Values estimated by a neural network for real and hypothetical materials (not simulated directly)

Task: estimate the ML-DFT (r2SCAN) result for SrPd3Ge3 in I4/mmm.
Answer: shear modulus of elasticity 30.8 GPa

Q: What does an ML model of the study of a defect (r2SCAN, against HSE06's band edges) give for a Mg(Sc) center in Sc2Se3 (scandium(III) selenide) in #70 (remark: further charges may be stable)?
A: The E_form (mid-gap Fermi level, growth conditions favoring the defect) is 0.22 eV.

Task: estimate the ML-r2SCAN+rVV10 result for a Re (0001) contact to ML GeS.
Answer: ideal work of separation (unrelaxed) 2.74 J m-2

Task: estimate the ML-DFT (r2SCAN) result for Ge1 Na1 P1 in #186.
Answer: estimated bandgap 0.95 eV

Task: estimate the ML-r2SCAN+rVV10 result for Te22.7Sc12.8O64.5 glass (remark: a learned potential made the glass).
Answer: elastic modulus 56 GPa

Q: What does ML-DFT (r2SCAN) give for Gd3 Ir1 O3 Zr1 in #12?
A: The plasma frequency ωp is 2.50 eV.

Q: What does ML-r2SCAN+rVV10 with HSE06 band edges give for Y2SiO5 (−111) covered by Na (110)?
A: The Schottky barrier to the conduction band is 1.71 eV.

Q: What does ML-r2SCAN+rVV10 give for a Cd (0001) contact to ML InSe?
A: The ideal work of separation (unrelaxed) is 0.37 J m-2.

Q: What does ML-r2SCAN with hybrid band edges give for amorphous Ho2Si2O7 on monolayer MoS2 (remark: a learned potential made the glass; this method failed a lab check; 4f levels left out)?
A: The CBO (Ho2Si2O7 relative to MoS2) is 2.96 eV.

Q: What does ML-r2SCAN+rVV10 give for Ga6 Pd1 Sr1 in #123?
A: The shear modulus of elasticity is 32.6 GPa.

Q: What does ML-DD-RSH-CAM with spin-orbit coupling give for Ag2Se (silver(I) selenide) in #96?
A: The estimated bandgap is 0.93 eV.

Task: estimate the ML-r2SCAN+rVV10 result for the Cu–Ag exchange defect in Ag2 Cu1 P1 Se4 in #82 (charge: 0).
Answer: formation energy of a close antisite pair 0.19 eV

Task: estimate the ML-r2SCAN+U result for Mn4B6O12Te in I-43m.
Answer: hole eff. mass 11.2 m0

Q: What does ML-DFT (r2SCAN) give for Ir3 Pa3 Sb4 in #160?
A: The bulk elastic modulus is 134 GPa.

Q: What does ML-r2SCAN+D3 give for amorphous As21Ga33Se46 (remark: a learned potential made the glass)?
A: The form. energy is -0.42 eV/atom.

Task: estimate the ML-r2SCAN+U result for Rh3Cd8O24 in Pm.
Answer: estimated bandgap 0.05 eV